Formula & Space group & Method & Result \\
\hline
Sn$_2$In$_2$Rh$_3$ & C2/m & ML-r2SCAN meta-GGA & plasma frequency 4.49 eV \\
Pd$_4$Ag$_5$Mn$_{18}$Mg$_3$ & Ia$\bar{3}$ & ML-r2SCAN meta-GGA & plasma frequency 2.12 eV \\
Sr2Pd3Pb & R-3m & ML-r2SCAN meta-GGA & plasma frequency 3.97 eV \\
Al$_4$Ni$_3$Nb & P4/mmm & ML-r2SCAN meta-GGA & plasma frequency 4.74 eV \\
Rh$_4$LaSr & Imm2 & ML-r2SCAN meta-GGA & plasma frequency 3.66 eV \\
Ga$_3$Rh$_4$Ge & P4/mmm & ML-r2SCAN meta-GGA & plasma frequency 4.95 eV \\
AlMgNiHf & F$\bar{4}$3m & ML-r2SCAN meta-GGA & plasma frequency 4.65 eV \\
CoFeLa$_2$Si$_2$ & P$\bar{4}$m2 & ML-r2SCAN meta-GGA & plasma frequency 2.21 eV \\
ScIr2Ga7 & I4/mmm & ML-r2SCAN meta-GGA & plasma frequency 5.13 eV \\
Pt$_3$RuCa$_2$Ge$_4$ & P$\bar{4}$m2 & ML-r2SCAN meta-GGA & plasma frequency 4.06 eV \\
Mn$_2$La$_3$Ge & P$\bar{3}$m1 & ML-r2SCAN meta-GGA & plasma frequency 2.26 eV \\
LaAsGa3 & I4mm & ML-r2SCAN meta-GGA & plasma frequency 4.94 eV \\
Ca2NbInNi2Ir2 & C2/c & ML-r2SCAN meta-GGA & plasma frequency 2.65 eV \\
PdLa$_3$ & Cmcm & ML-r2SCAN meta-GGA & plasma frequency 2.51 eV \\
Co$_9$Ti$_6$Zr$_2$La & P$\bar{6}$ & ML-r2SCAN meta-GGA & plasma frequency 2.31 eV \\
Ni$_6$NbTi & P$\bar{6}$m2 & ML-r2SCAN meta-GGA & plasma frequency 2.96 eV \\
SnNbSb & Fmmm & ML-r2SCAN, from the Fermi surface & mean plasma frequency 2.61 eV \\
Co$_2$Ta$_2$Ti$_3$ & C2/m & ML-r2SCAN meta-GGA & plasma frequency 2.85 eV \\
Ba$_3$SrMn$_3$P$_{14}$Pd$_{18}$ & P$\bar{6}$ & ML-r2SCAN meta-GGA & plasma frequency 2.34 eV \\
Ba2AgGe4Al3 & P-4m2 & ML-r2SCAN meta-GGA & plasma frequency 4.42 eV \\
Bi$_2$HgLa & P4/nmm & ML-r2SCAN+rVV10 & plasma frequency 4.63 eV \\
PdPSi & Immm & ML-r2SCAN meta-GGA & plasma frequency 2.56 eV \\
Sn$_2$Co$_3$Zr$_2$ & R3m & ML-r2SCAN meta-GGA & plasma frequency 1.72 eV \\
FeMnGe & P$\bar{6}$2m & ML-r2SCAN meta-GGA & plasma frequency 3.54 eV \\
Sn$_2$Y & P6/mmm & ML-r2SCAN meta-GGA & plasma frequency 6.08 eV \\
Ni$_3$Pt$_2$ & R$\bar{3}$m & ML-r2SCAN meta-GGA & plasma frequency 6.70 eV \\
PdSrSbSe$_6$ & P4$_2$/mmc & ML-r2SCAN meta-GGA & plasma frequency 2.52 eV \\
AgHf$_3$ & P6$_1$22 & ML-r2SCAN meta-GGA & plasma frequency 2.73 eV \\
La$_6$AsP$_2$Se$_3$ & Cmmm & ML-r2SCAN+rVV10 & plasma frequency 3.65 eV \\
Pa$_2$NaRbS$_5$ & I4/mcm & ML-r2SCAN+rVV10 & plasma frequency 0.31 eV \\
Pt$_4$AgZnY$_2$Ca$_2$ & C2/c & ML-r2SCAN meta-GGA & plasma frequency 3.21 eV \\
Sn$_3$Co$_2$Ti$_4$ & P$\bar{3}$m1 & ML-r2SCAN meta-GGA & plasma frequency 1.75 eV \\